Neural-network predictions for real and hypothetical materials (not first-principles results)

Calculations on a film of Au3Ti on amorphous zirconia, interfacial oxygen 4.5 nm⁻² with ML-r²SCAN (remark: a learned potential made the glass) yield an ideal work of separation with unrelaxed surfaces of 3.71 J/m2.

With ML-r²SCAN, we obtain for a film of LuBe on amorphous zirconia (remark: a learned potential made the glass) an ideal work of separation with unrelaxed surfaces of 4.40 J/m2.

Calculations on CdTc on amorphous HfO2 with 7 O/nm² between them with ML-r²SCAN (remark: a learned potential made the glass) yield an ideal work of separation with unrelaxed surfaces of 2.57 J/m2.

With ML-r²SCAN, we obtain for a film of Al3Pd on amorphous zirconia (remark: a learned potential made the glass) an ideal work of separation with unrelaxed surfaces of 2.01 J/m2.